Estimated by a model fitted to DFT

Compound  Method  Remark  Separation work [J/m²]
c-BN(111)A/SrCaGe(100)  ML-predicted r2SCAN+rVV10  -  1.8
Al(111)/Na(100)  ML-predicted r2SCAN+rVV10  -  0.8
SnO2(101)/SiSe2(100)  ML-predicted r2SCAN+rVV10  -  0.3
Ta2Si(101)/ScTaO4(010)  ML-predicted r2SCAN+rVV10  this method failed a lab check: work of separation  1.4
AlB2-type YSi2(11-20)/YGe(001)  ML-predicted r2SCAN+rVV10  -  1.5
CoPt(001)/Cu3Ge(100)  ML-predicted r2SCAN+rVV10  -  3.7
Ac(100)/CuGaSe2(110)  ML-predicted r2SCAN+rVV10  this method failed a lab check: work of separation  1.8
P63/mmc Co(0001) on Pnma SrCaSn(001)  ML-predicted r2SCAN+rVV10  this method failed a lab check: work of separation  2
P63/mmc Co(0001) on Pm-3n Cr3Si(100)  ML-predicted r2SCAN+rVV10  -  4.8
HfB12(110)/NiSi(111)  ML-predicted r2SCAN+rVV10  -  3.9
Ni3Se2(10-11)/Zr3Te(100)  ML-predicted r2SCAN+rVV10  -  2.4
BP(110)/BeAl2O4(010)  ML-predicted r2SCAN+rVV10  -  1.5